crystal, space group, functional, shear-wave speed cs [km/s]
La₅In₂Sn, I4/mcm, ML-r²SCAN, 1.76
C₂₄H₂₀TlCl₄P, I4̄, ML-r2SCAN+rVV10, 1.48
CoRhPt₄, C2/m, ML-r²SCAN, 2.39
Cu₂WMn₃, P4/mmm, ML-r²SCAN, 2.74
SiLaCu₂, P2₁/m, ML-r²SCAN, 2.30
Sr2RhPdZn, Imm2, ML-r²SCAN, 2.04
RhSbTe, P21/c, ML-r²SCAN, 2.79
HfAu4Ga, C2/m, ML-r²SCAN, 1.51
Cs₄Li₂ZnSi₂O₈, P4₂/mnm, ML-r²SCAN, 2.21
Sc₄BiTeSe₂, P2/m, ML-r2SCAN+rVV10, 2.66
ScV₃ZnFeO₁₀, Imma, ML-r²SCAN, 3.92
Ca15La4Sb6As2N6, Fmm2, ML-r2SCAN+rVV10, 3.03